Estimates for ideal, clean interfaces

surrogate r2SCAN+rVV10 gives fcc Pt (100) on a hcp Os (10-11) substrate a work of separation of 5.63 J/m2.

surrogate r2SCAN+rVV10 predicts that kesterite Cu₂ZnGeTe₄ (001) on a tetragonal PbClF (001) substrate has a work of separation of 0.36 J/m2.

surrogate r2SCAN+rVV10 predicts that P42/mnm MgF2(110) on P-3m1 SrMg2N2(0001) has a work of separation of 0.67 J/m2.

surrogate r2SCAN+rVV10 gives the Ga (010)/V-terminated VB₂ (0001) interface (remark: this method has passed no lab check, and failed one on pairs that react) a work of separation of 3.99 J/m2.

surrogate r2SCAN+rVV10 predicts that tetragonal NbP (001) on a tetragonal Sn (101) substrate has a work of separation of 2.95 J/m2.

surrogate r2SCAN+rVV10 predicts that cubic V₃Sn (100) on a C15 ScNi₂ (100) substrate has a work of separation of 4.8 J/m2.

surrogate r2SCAN+rVV10 predicts that Fd-3m Fe3O4(100) on Pm-3m NbRh3(100) has a work of separation of 3 J/m2.

surrogate r2SCAN+rVV10 gives cubic Ta₃Al₂C (100) on an orthorhombic Co₂Si (001) substrate a work of separation of 4.21 J/m2.

surrogate r2SCAN+rVV10 gives P4/nmm CaHCl(001) on F-43m AlP(110) a work of separation of 0.32 J/m2.

surrogate r2SCAN+rVV10 predicts that rhombohedral HgIn (10-14) on a cubic LaMg₂ (111) substrate has a work of separation of 2.27 J/m2.

surrogate r2SCAN+rVV10 predicts that α-Pt₂Si (100) on a monoclinic Ga₄GeO₈ (20-1) substrate (remark: this method failed a lab check: work of separation) has a work of separation of 0.59 J/m2.

surrogate r2SCAN+rVV10 predicts that tetragonal ZrAl₃ (001) on a hexagonal LaCu₂ (10-11) substrate has a work of separation of 2.59 J/m2.

surrogate r2SCAN+rVV10 gives cubic BaZrO₃ (110) on a mullite-type Bi₂Al₄O₉ (100) substrate a work of separation of 1.22 J/m2.

surrogate r2SCAN+rVV10 predicts that CsCl-type LiTl (100) on a hexagonal CdS (11-20) substrate (remark: this method failed a lab check: work of separation) has a work of separation of 1 J/m2.

surrogate r2SCAN+rVV10 gives the Ir (001)/MoO₂ (100) interface (remark: this method has passed no lab check, and failed one on pairs that react) a work of separation of 2.27 J/m2.

surrogate r2SCAN+rVV10 gives CaCu5-type YCo₅ (0001) on a γ′-Cu₃Al (001) substrate a work of separation of 3.84 J/m2.

surrogate r2SCAN+rVV10 predicts that the RuAl (110)/Ta-terminated Ta₂N (10−11) interface (remark: this method has passed no lab check, and failed one on pairs that react) has a work of separation of 4.57 J/m2.

surrogate r2SCAN+rVV10 predicts that B2 VTc (100) on a monoclinic CuAl (11-2) substrate has a work of separation of 4.26 J/m2.

surrogate r2SCAN+rVV10 gives Pnma NiSi(001) on Pnma LaBO3(101) (remark: this method failed a lab check: work of separation) a work of separation of 1.08 J/m2.

surrogate r2SCAN+rVV10 gives Fm-3m Au(111) on P42/mnm RuO2(100) a work of separation of 1.03 J/m2.

surrogate r2SCAN+rVV10 gives hexagonal Pd₂Ge (10-10) on a cubic PbSe (100) substrate (remark: this method failed a lab check: work of separation) a work of separation of 1.19 J/m2.

surrogate r2SCAN+rVV10 predicts that cubic Xe (111) on an antifluorite K₂Te (111) substrate has a work of separation of 0.13 J/m2.

surrogate r2SCAN+rVV10 gives Cu3Au(111) on MoSi2(110) (molybdenum disilicide structure) (remark: this method has passed no lab check, and failed one on pairs that react) a work of separation of 3.12 J/m2.

surrogate r2SCAN+rVV10 predicts that CoAl(110) on LaPO4(001) (monazite structure) (remark: this method failed a lab check: a work of adhesion's change between two substrates) has a work of separation of 0.94 J/m2.